Predictions of a model fitted to DFT for possibly hypothetical materials

Sc3Nb/a-HfO2, interfacial oxygen 7 nm⁻² by ML-DFT (r2SCAN) (remark: a learned potential made the glass) → W_sep (unrelaxed) 3.47 J/m2
TiGa3/AlGaAs2 (001) Schottky junction by ML-DFT (r2SCAN) → interfacial energy σ 0.97 J/m2
28.2Nb2O5·41SiO2·15.4TiO2·15.4HfO2 glass by ML-r²SCAN with HSE06's shift (remark: a learned potential made the glass; this method failed a lab check) → estimated optical gap E_opt from Tauc extrapolation 4.38 eV
Hf5Sr6BN6 (P-3m1) by ML-DFT (r2SCAN) → estimated band gap 0.00 eV
P63/mmc Tm(10-10) on P-1 HfZrO4(101) [baddeleyite (-101)], fit 2 by ML-r²SCAN+rVV10 with HSE06 band edges (remark: this method failed a lab check; 4f levels left out) → electron Schottky barrier 0.68 eV
Ta7Lu4SbF48 (P1), (102) surface plane by ML-r²SCAN+D4 → γ_surf 0.24 J/m2
SrTe (Fm-3m), Sr_i, in the growth regime where the defect forms most readily by ML-r²SCAN+rVV10 with HSE06 band edges (remark: further charges may be stable) → defect formation energy at mid-gap 1.72 eV
HgAg2I4 (I-42m) by ML-r²SCAN and r²SCAN+rVV10 → ε_s 8.1
Ge3NbO (Pm-3m), (100) surface by ML-DFT (r2SCAN) → γ_surf 0.35 J/m2
PtRb2Cl6 (Fm-3m) by ML-hybrid DFT (HSE06) → estimated band gap 3.02 eV
Ni3BeSi4 (R-3m) by ML-DFT (r2SCAN) → free-carrier plasma frequency 5.53 eV
Zn2GeS4 (I-42m) by ML-hybrid DFT (HSE06) → formation enthalpy -0.72 eV/atom
CoTi4Se8 (C2/m), neutral Se vacancy, Se-rich by ML-DFT (r2SCAN) → defect formation energy 2.59 eV
rhombohedral RbLaO2 (10-14) with an orthorhombic PtSi (101) overlayer by ML-r²SCAN+rVV10 (remark: this method failed a lab check) → ideal work of separation 1.23 J/m2
Si0.57Al0.43O1.604N0.121 glass by an ML model of a learned potential → density 2.51 g cm⁻³
ZnTl2O6 (P-31m), (0001) surface by ML-r²SCAN+U+rVV10 → γ_surf 0.51 J/m2
amorphous Hf69In24Nb7 oxide by ML-r²SCAN+rVV10 (remark: a learned potential made the glass) → formation energy per atom (E_form) -3.27 eV/atom
Ca2Ge2OsAu (Pmm2) by ML-r²SCAN+rVV10 → free-carrier plasma frequency 3.45 eV
tetragonal MoO2 (100)/cubic PtP2 (110) by ML-r²SCAN+rVV10 with HSE06 band edges (remark: this method failed a lab check) → electron Schottky barrier 0.87 eV
ScNiSi/SiGe (001) Schottky junction by ML-DFT (r2SCAN) → interfacial energy σ 0.79 J/m2
amorphous In52Zn29Co19 oxide by ML-r²SCAN+rVV10 (remark: a learned potential made the glass) → density 6.38 g cm⁻³
Ce3LiRb2CsS8 (R-3m) by ML-hybrid DFT (HSE06) → estimated band gap 2.12 eV
HgCd2S3 (Cc), Li on Hg's site, in the growth that favours it most by ML-r²SCAN+rVV10 with HSE06 band edges (remark: further charges may be stable) → defect formation energy at mid-gap 0.36 eV
CaMg2 on CdS(000-1) by ML-DFT (r2SCAN) → interfacial energy σ -2.59 J/m2